ML-r2SCAN predicts that La₂YLuO₈ (C2/m) has an ε_s of 15.2.